A fitted model's guesses for materials that may not exist (not first-principles results)

[ML-DFT-r2SCAN] Ba5CaY2Mg2S11 in Ima2: dE_g/dP = -40 meV/GPa
[ML-r2SCAN+U] Ba4RhNbO8 in Cmmm: dE_g/dP = 15 meV/GPa